Crystal, Space group, Case, Theory, Remark, Result
MgTiHgGe₂N₂O₁₁, #9, -, ML-DFT-HSE06, -, estimated band gap 3.75 eV
Sc₂Ge₇Ir₄W₃, #164, (10-11) slab, ML-DFT-r2SCAN, -, E_vac − E_F 4.40 eV
melt-quenched amorphous Ge₁₀Te₉₀, -, -, an ML model of a learned potential, -, mass density 5.63 g cm⁻³
KMgF₃(100)/NaF(100) interface, -, -, ML-r2SCAN+rVV10, this method failed a lab check, work of separation (WoS) 0.70 J/m^2